These calculated values have been blurred a little, so none is exact.

We report the approximate r2SCAN+rVV10 with HSE06 band edges valence band offset ΔEv (positive if lower in Si2N2O) for Si2N2O (110) [Cmc2_1] with a Lu2WO6 (101) [P2/c] overlayer as -1.41 eV.
If approximate r2SCAN+rVV10 with HSE06 band edges is used for GeAsSe (001) [Pnna] with a TlF (100) [Pbcm] overlayer, the resulting valence band offset ΔEv (positive if lower in GeAsSe) is about 0.23 eV.
For Ca4Sb2O (001) [I4/mmm] with a MgSc2S4 (100) [Fd-3m] overlayer, the approximate r2SCAN+rVV10 with HSE06 band edges valence band offset ΔEv (positive if lower in Ca4Sb2O) is -2.52 eV.
[approximate r2SCAN+rVV10 with HSE06 band edges] The valence band offset ΔEv (positive if lower in CdS) for CdS (110) [F-43m] with a CaO2 (001) [I4/mmm] overlayer is about -0.09 eV.
Approximate r2SCAN+rVV10 with HSE06 band edges predicts the valence band offset ΔEv (positive if lower in CaO2) for C2/m In2Si2O7(110) on I4/mmm CaO2(001) to be about -1.3 eV.
Estimated valence band offset ΔEv (positive if lower in Sr3SiO5) for Sr3SiO5 (101) [P4/ncc] with a V2O5 (001) [P2_1/m] overlayer (approximate r2SCAN+rVV10 with HSE06 band edges): about -1.99 eV.
System: MoS2 (0001) [R3m] with a Bi2Se3 (0001) [R-3m] overlayer; functional: approximate r2SCAN+rVV10 with HSE06 band edges; valence band offset ΔEv (positive if lower in MoS2): about -0.28 eV.
For the valence band offset ΔEv (positive if lower in CaF2) of CaF2 (110) [Fm-3m] with an InS (100) [Pnnm] overlayer, approximate r2SCAN+rVV10 with HSE06 band edges yields 1.88 eV.
According to approximate r2SCAN+rVV10 with HSE06 band edges, the valence band offset ΔEv (positive if lower in Mg3NF3) for Mg3NF3 (100) [Pm-3m] with a BaSe3 (100) [P-42_1m] overlayer equals about 1.5 eV.
We report the approximate r2SCAN+rVV10 with HSE06 band edges valence band offset ΔEv (positive if lower in Ga2O3) for Ga2O3 (0001) [R-3c] with a PbSe (111) [Fm-3m] overlayer as about 3.20 eV.
Estimated valence band offset ΔEv (positive if lower in BeSe) for BeSe (110) [F-43m] with a CoF2 (100) [P4_2/mnm] overlayer (approximate r2SCAN+rVV10 with HSE06 band edges): -2.57 eV.
The approximate r2SCAN+rVV10 with HSE06 band edges prediction for the valence band offset ΔEv (positive if lower in CdSe) of CdSe (10-10) [P6_3mc] with an InSb (110) [F-43m] overlayer is 1.2 eV.
